Machine-learning estimates, not calculations

Formula  Symmetry  System  Theory  Result
hafnon (HfSiO4)  -  Sc-on-Hf substitution and the Hf vacancy on neighbouring sites  ML-estimated HSE06  binding energy of the -1 complex 0.07 eV
monoclinic ZrO2  -  Ba on Zr's site next to Ge on Zr's site  surrogate HSE06  binding energy (positive if they attract) (between neutral defects) 1.46 eV
diamond cubic Si  -  N_i-Na_i pair  ML-HSE06  Fermi-level-dependent binding energy at the conduction band's bottom 1.2 eV
Si2N2O  Cmc21  Ge on Si's site next to W on Si's site  ML-estimated HSE06  binding energy at E_F = mid-gap 0.19 eV
rhombohedral LaAlO3  R-3c  Mg at a site normally held by Al and Sn at a site normally held by La on neighbouring sites  estimated HSE06  neutral binding energy 4.23 eV
rutile tin(IV) oxide  -  vanadium in an interstitial position complexed with nickel in an interstitial position  ML-predicted HSE06  binding energy (positive if they attract) (Fermi level at the valence band's top) -1.83 eV
baddeleyite-type HfO2  -  Lu on Hf's site next to interstitial Na  ML-predicted HSE06  binding energy (positive if they attract) (Lu_Hf(0) + Na_i(+1) → Lu_Hf–Na_i(+1)) 0.13 eV
c-In2O3  -  Fe atom occupying an In site paired with Na in place of one In atom  estimated HSE06  pair binding energy for a Fermi level at the conduction band's bottom -0.03 eV
wurtzite ZnO  -  gallium atom occupying an oxygen site next to tantalum substituting for zinc  ML-estimated HSE06  binding energy when E_F lies at mid-gap 1.37 eV
cubic diamond (C)  -  Ge at a site normally held by C next to one La atom in place of a host C atom  ML-estimated HSE06  binding energy (positive if they attract) (Fermi level at the conduction band's bottom) -1.55 eV
zinc-blende GaAs  -  Be on Ga's site next to Mn on Ga's site  estimated HSE06  E_B (neutral) 0.37 eV
zinc-blende ZnS  -  B on the Zn sublattice paired with Fe occupying one Zn site at nearest-neighbour distance  surrogate HSE06  binding energy evaluated at mid-gap 0.18 eV